Estimates for ideal, clean interfaces

ML-r²SCAN+rVV10 predicts that hexagonal Zr5Ge3 (10-10) deposited on orthorhombic BaZnF4 (010) (remark: this method failed a lab check: work of separation) has a work of separation of 1.1 J/m². ML-r²SCAN+rVV10 gives P63/mmc TiSe(10-10) on Imm2 Cu2SnTe3(121) a work of separation of 0.9 J/m². ML-r²SCAN+rVV10 gives orthorhombic ZrSi (001) deposited on rhombohedral BaSnF6 (01-12) (remark: this method failed a lab check: work of separation) a work of separation of 1.7 J/m². ML-r²SCAN+rVV10 gives tetragonal MoSi2 (001) deposited on fcc Rh (111) a work of separation of 5.2 J/m².